Surrogate-model predictions

[ML-r2SCAN+rVV10 with HSE06 band edges] Ta2N(11-2-1) (P-31m) contact to Al4C3(0001) (R-3m) (remark: this method failed a lab check): E_c − E_F at the interface = 0.55 eV
[ML-r2SCAN+rVV10 with HSE06 band edges] Fm-3m HoTe(100) on Pnma ThS2(001), fit 2 (remark: this method failed a lab check; 4f levels left out): E_c − E_F at the interface = -0.12 eV
[ML-r2SCAN+rVV10 with HSE06 band edges] PtCoO2(0001) (R-3m) contact to ScTaO4(11-1) (P2/c) (remark: this method failed a lab check): E_c − E_F at the interface = 2.34 eV
[ML-r2SCAN+rVV10 with HSE06 band edges] Ru(10-10) (P6_3/mmc) contact to C(100) (Fd-3m), coincidence cell 3 (remark: this method failed a lab check): E_c − E_F at the interface = 4.32 eV
[ML-r2SCAN+rVV10 with HSE06 band edges] P-6m2 TaN(10-10) on C2/c LiTa3O8(110) (remark: this method failed a lab check): E_c − E_F at the interface = 1.26 eV
[ML-r2SCAN+rVV10 with HSE06 band edges] Hf3AlN(001) (Cmcm) contact to InSe(0001) (R3m) (remark: this method failed a lab check): E_c − E_F at the interface = 0.66 eV
[ML-r2SCAN+rVV10 with HSE06 band edges] YRh2(110) (Fd-3m) contact to ZnCr2O4(111) (Fd-3m) (remark: this method failed a lab check): E_c − E_F at the interface = 1.76 eV
[ML-r2SCAN+rVV10 with HSE06 band edges] La2BiO2(103) (I4/mmm) contact to Al2TiO5(010) (Cmcm) (remark: this method failed a lab check): E_c − E_F at the interface = 0.46 eV